Surrogate-model predictions

Calculations on the B_Ge-Ni_i complex in diamond-cubic Ge (space group Fd-3m) with ML-predicted HSE06 (remark: shallow levels aren't counted) yield a 0/-1 ionization level above the VBM of 0.12 eV. With surrogate HSE06, we obtain for a nearest-neighbor pair of a Si atom occupying an In site and a F_As substitution in In0.5Ga0.5As, with In and Ga in alternate (001) planes (the real alloy is mostly random) (remark: shallow levels aren't counted) a +1/-1 level relative to the VBM of 0.54 eV. With ML-HSE06, we obtain for a complex of Mg on the Ge site and a Sb_Ge substitution in rutile GeO2 (remark: shallow levels aren't counted) a thermodynamic charge transition level (+1/0) from the valence band of 0.48 eV. Calculations on Se occupying one O site paired with Ta at a site normally held by Hf at nearest-neighbour distance in monoclinic HfO2 with ML-predicted HSE06 (remark: shallow levels aren't counted) yield a (+1/0) level measured from the valence band maximum of 4.38 eV. Calculations on a vacant Si site with an extra Be atom between lattice sites as its nearest neighbour in zinc-blende SiGe (an ordered alloy) with ML-estimated HSE06 (remark: shallow levels aren't counted) yield a transition level above valence band (-1/-2) of 0.89 eV. With estimated HSE06, we obtain for zirconium substituting for indium beside a beryllium atom occupying an indium site in bixbyite In2O3 (space group Ia-3) (remark: shallow levels aren't counted) a (+1/0) level measured from the valence band maximum of 0.82 eV. Calculations on a nearest-neighbor pair of Zr substituting for Si and Zn replacing a Si atom in β-Si3N4 with surrogate HSE06 (remark: shallow levels aren't counted) yield a ε(-1/-2) − E_V of 1.54 eV. With ML-HSE06, we obtain for a Fe interstitial beside a Cr_i interstitial in α-Al2O3 (remark: shallow levels aren't counted) a location of ε(0/-1) above the valence band edge of 7.49 eV. Calculations on Fe occupying one B site and a single Be atom replacing B on neighbouring sites in bulk hexagonal BN with estimated HSE06 (remark: shallow levels aren't counted) yield a thermodynamic +1/0 level above the valence band of 0.21 eV. Calculations on boron on the beryllium site paired with gallium substituting for oxygen in wurtzite BeO with ML-HSE06 (remark: shallow levels aren't counted) yield a location of ε(+2/+1) above the valence band edge of 3.03 eV. With estimated HSE06, we obtain for substitutional I on the Si sublattice next to Sn replacing a Si atom in diamond cubic Si (space group Fd-3m) (remark: shallow levels aren't counted) a +1/0 thermodynamic level (from VBM) of 1.02 eV. With estimated HSE06, we obtain for one F atom in an interstitial position paired with As occupying one In site at nearest-neighbour distance in zinc-blende InP (remark: shallow levels aren't counted) a 0/-1 level, VBM-referenced of 1.09 eV. Calculations on Ca replacing a Hf atom paired with Zn substituting for Hf in Hf0.5Zr0.5O2 in hafnia's polar orthorhombic form, with Hf and Zr in alternate (001) planes with ML-HSE06 (remark: shallow levels aren't counted) yield a E(0/-1) − E_VBM of 1.11 eV. With ML-HSE06, we obtain for Si replacing an Al atom beside substitutional Fe on the Al sublattice in wurtzite AlN (space group P63mc) (remark: shallow levels aren't counted) a location of ε(+1/0) above the valence band edge of 2.74 eV. With surrogate HSE06, we obtain for a nearest-neighbor pair of Li replacing a Ga atom and Ba replacing a Ga atom in beta-Ga2O3 (space group C2/m) (remark: shallow levels aren't counted) a 0/-1 level relative to the VBM of 1.74 eV. Calculations on a nearest-neighbor pair of strontium at a gallium site and a sodium atom occupying a gallium site in wurtzite GaN with surrogate HSE06 (remark: shallow levels aren't counted) yield a (0/-1) level measured from the valence band maximum of 1.03 eV. Calculations on Ag on La's site next to C on Al's site in rhombohedral LaAlO3 with estimated HSE06 (remark: shallow levels aren't counted) yield a ε(-1/-3) − E_V of 4.9 eV. Calculations on one O atom in an interstitial position paired with a single Cl interstitial at nearest-neighbour distance in 4H-SiC with ML-estimated HSE06 (remark: shallow levels aren't counted) yield a transition level for +1/-1 relative to the VBM of 2.13 eV. Calculations on one Zn atom in place of a host La atom with one O atom in an interstitial position as its nearest neighbour in hexagonal La2O3 (space group P-3m1) with surrogate HSE06 (remark: shallow levels aren't counted) yield a ε(-1/-3) − E_V of 2.27 eV. With ML-HSE06, we obtain for a complex of Ga substituting for Sn and substitutional Mg on the Sn sublattice in cassiterite (SnO2) (remark: shallow levels aren't counted) an energy of the +1/0 transition above the valence band top of 0.35 eV. With ML-HSE06, we obtain for the nearest-neighbour pair of Nb substituting for Sn and the C_i defect in alpha-SnO (space group P4/nmm) (remark: shallow levels aren't counted) a ε(+3/+1) referenced to the valence band edge of 0.09 eV. Calculations on magnesium at a carbon site paired with an O_i interstitial in C (space group Fd-3m) with ML-HSE06 (remark: shallow levels aren't counted) yield a transition level above valence band (+1/0) of 1.21 eV. With ML-estimated HSE06, we obtain for the nearest-neighbour pair of Ta occupying one W site and interstitial Fe in tungstenite (WS2) (space group P63/mmc) (remark: shallow levels aren't counted) a ε(+1/0) referenced to the valence band edge of 0.83 eV. With ML-estimated HSE06, we obtain for carbon substituting for zinc next to lanthanum substituting for zinc in B4 ZnO (remark: shallow levels aren't counted) a transition level above valence band (+3/+1) of 1.7 eV. With estimated HSE06, we obtain for As on Si's site next to Nb on Hf's site in hafnon, HfSiO4 (remark: shallow levels aren't counted) a E(+2/+1) − E_VBM of 3.32 eV. Calculations on Ti on Zn's site next to Y on Zn's site in zinc-blende ZnSe (space group F-43m) with ML-HSE06 (remark: shallow levels aren't counted) yield a transition level above valence band (+3/+2) of 0.63 eV.